ML-r2SCAN gives RbNpOsO6 (P4322) an effective mass of electrons of 6.6 m₀.
ML-r²SCAN+U predicts that monoclinic RuTiV4O12 (No. 5) has an effective mass of electrons of 3.8 m₀.
ML-r²SCAN, without spin-orbit coupling, over all directions predicts that monoclinic AlGaSn2O7 (No. 14) has an effective mass of electrons of 0.30 m₀.
ML-r2SCAN predicts that triclinic Ac2GaSiSeO4 (No. 2) has an effective mass of electrons of 0.81 m₀.
ML-r²SCAN+rVV10 predicts that triclinic C10H12CuN7O3 (No. 2) has an effective mass of electrons of 11.3 m₀.
ML-r2SCAN predicts that monoclinic As(OH)2I (No. 11) has an effective mass of electrons of 0.90 m₀.
ML-r2SCAN gives hexagonal H2Rh2GeO6 (No. 182) an effective mass of electrons of 1.55 m₀.
ML-r2SCAN predicts that TlBiSe2 (R-3m) has an effective mass of electrons of 0.149 m₀.
ML-r²SCAN+U gives triclinic CaAuO3 (No. 2) an effective mass of electrons of 4.1 m₀.
ML-HSE06 with spin-orbit coupling where it matters, over all directions predicts that rhombohedral SrBeSiO(BO3)2 (No. 146) (carriers: electrons) has an effective mass of electrons of 0.57 m₀.
ML-r2SCAN gives tetragonal KYOS (No. 129) an effective mass of electrons of 0.64 m₀.
ML-r²SCAN+rVV10 gives monoclinic K2Ba10Cu2GePt2Se12 (No. 4) an effective mass of electrons of 2.12 m₀.
ML-r²SCAN, without spin-orbit coupling, over all directions gives orthorhombic BaTi2F11 (No. 46) an effective mass of electrons of 21.0 m₀.
ML-r²SCAN+rVV10 predicts that tetragonal Rb2OsCl4Br2 (No. 139) has an effective mass of electrons of 9.1 m₀.
ML-r2SCAN gives monoclinic K3GeO4 (No. 13) an effective mass of electrons of 8.2 m₀.
ML-r2SCAN predicts that monoclinic YN5 (No. 15) has an effective mass of electrons of 1.00 m₀.
ML-r²SCAN+U predicts that monoclinic K3TiO4 (No. 4) has an effective mass of electrons of 12.4 m₀.
ML-r2SCAN gives Cs2AgScI6 (I4/m) an effective mass of electrons of 1.96 m₀.
ML-r²SCAN+rVV10 gives orthorhombic Ba2Mg2As2O (No. 31) an effective mass of electrons of 0.35 m₀.
ML-r²SCAN+rVV10 predicts that C6H13InO3 (P1) has an effective mass of electrons of 2.22 m₀.
ML-r²SCAN+rVV10 predicts that Cu2CdSiSeS3 (Cm) has an effective mass of electrons of 0.212 m₀.
ML-r²SCAN+rVV10 predicts that Ba3ThS7 (Imm2) has an effective mass of electrons of 0.65 m₀.
ML-r2SCAN predicts that orthorhombic ZnTaVO6 (No. 19) has an effective mass of electrons of 4.9 m₀.
ML-r²SCAN+rVV10 predicts that triclinic C10H9P3O4 (No. 2) has an effective mass of electrons of 5.2 m₀.